README: all listed values are machine-learned estimates of what the stated method would give and should not be cited as calculations or measurements. Some random noise has been added.

The ML-predicted r2SCAN+rVV10 result for the work of adhesion (energy per area to part the interface into relaxed surfaces, leaving the impurity where the energy is lower) of La(111) on CaF2(110) with O at 4.8 atoms per nm² between them (remark: this method failed a lab check: a work of adhesion's change between two substrates) is 0.76 J m⁻².
[ML-predicted r2SCAN meta-GGA] The work of adhesion (energy per area to part the interface into relaxed surfaces, leaving the impurity where the energy is lower) for TaSi2(10-11) coated with Au(111), with 8.1e14 atoms/cm² of Zr at the boundary (remark: not checked against measurements) is 2.75 J m⁻².
The ML-predicted r2SCAN+rVV10 prediction for the work of separation (relaxed, with the impurity staying on whichever surface gives the lower energy) of a film of Co(0001) on TiC(110) with H at a dose of 1.3e15 cm^-2 at the interface (remark: this method has passed no lab check, and failed one on pairs that react) is 2.69 J m⁻².
The predicted work of adhesion (energy per area to part the interface into relaxed surfaces, leaving the impurity where the energy is lower) for an interface holding S at a dose of 9.9e14 cm^-2 between Au(001) and SnO2(100) (remark: this method failed a lab check: a work of adhesion's change between two substrates), using ML-predicted r2SCAN+rVV10, is about 0.5 J m⁻².
Property: relaxed interfacial work of separation; system: the Ag(001)/corundum-structured In2O3(0001) boundary decorated with Si at a coverage of 0.75 ML (remark: not checked against measurements); ML-predicted r2SCAN meta-GGA value: 0.9 J m⁻².
